Every entry in this file is a machine-learned estimate of what the listed functional would return, not a calculated or measured result. Some random noise has been added.

Next is the Ti(0001)/rutile-type SnO2(110) junction incorporating an amount of Ti equivalent to 0.17 ML (remark: this method failed a lab check: a work of adhesion's change between two substrates), where ML-estimated r2SCAN+rVV10 puts the work of adhesion (energy per area to part the interface into relaxed surfaces, leaving the impurity where the energy is lower) at 6.3 J/m2.
The ML-estimated HSE06 functional places the binding energy (drop in energy from two distant neutral defects to one neutral pair) for substitutional Ba on the Zr site directly beside a single Zn atom replacing Zr in HfZrO4 at 1.11 eV.
The ML-estimated HSE06 data give the pair dissociation energy (energy needed to split the neutral pair into isolated neutral defects) for the Ti_Si substitutional defect immediately neighbouring Se on a host lattice site in silicon as about 1.80 eV.
[ML-estimated r2SCAN+rVV10] The interfacial work of separation (both surfaces relaxed, impurity retained by the one that binds it more strongly) for Co(0001) on LaScO3(100) (orthorhombic perovskite structure) with 0.18 ML of H trapped beneath the film (remark: this method failed a lab check: a work of adhesion's change between two substrates) is 1.11 J/m².
